Machine-learned estimates follow: all values approximate what the named method would give, and none is a calculation or measurement. Some random noise has been added.

Applied to a complex of Cl occupying one Se site and the H_i defect at nearest-neighbour separation in ZnSe, estimated HSE06 gives the neutral-pair binding energy (positive when the pair is more stable than its separate neutral parts) as about 1.7 eV.
Evaluating the neutral-pair binding energy for substitutional Ge on the Mo site directly beside one C atom in an interstitial position in bulk 2H-MoS2 with estimated HSE06 gives 2.65 eV.
When a defect pair in HfO2 (Pca21) with an interstitial Cu atom next to an extra Sc atom between lattice sites (remark: all defects neutral) is treated with estimated HSE06, the binding energy is -0.1 eV.
Within the estimated HSE06 approximation, the binding energy (cost of moving the two defects far apart, all species neutral) for a single vanadium adatom and Y substituting for W side by side in monolayer WS2 takes the value about 2.1 eV.
Property: pair binding strength (energy by which the neutral pair lies below its separate neutral constituents); system: a pair of adjacent defects in SiC (F-43m) comprising the Hf interstitial and the Sb-on-C substitution; estimated HSE06 value: 0.1 eV.
Within estimated HSE06, the pair dissociation energy (energy needed to split the neutral pair into isolated neutral defects) for a complex of Te on the O sublattice and an interstitial Pd atom at nearest-neighbour separation in HfZrO4 (Pc) comes to 0.9 eV.
The predicted pair binding energy (energy of the isolated neutral defects minus that of the neutral pair) for As occupying one Se site next to a single Nb interstitial in bulk 2H-WSe2, using estimated HSE06, is 2.49 eV.
Estimated HSE06 puts the pair dissociation energy (energy needed to split the neutral pair into isolated neutral defects) for an interstitial Ru atom captured by a single P vacancy in InP (F-43m) at 2.2 eV.
The binding energy (drop in energy from two distant neutral defects to one neutral pair) obtained with estimated HSE06 for Nb at a site normally held by Ga next to As on the P sublattice in zinc-blende GaP is 0.24 eV.
With the estimated HSE06 functional, the pair binding energy for In on the Ga sublattice and the Nb_i defect on neighbouring sites in zinc-blende GaSb (remark: all defects neutral) works out to about 0.43 eV.
Result for the B_i defect directly beside Be occupying one Si site in orthorhombic Si2N2O, estimated HSE06 level, binding energy (drop in energy from two distant neutral defects to one neutral pair): 7.6 eV.
Going by estimated HSE06, the pair dissociation energy (energy needed to split the neutral pair into isolated neutral defects) for a complex of H substituting for As and one Zr atom in place of a host Ga atom at nearest-neighbour separation in GaAs (F-43m) should be about 1.78 eV.
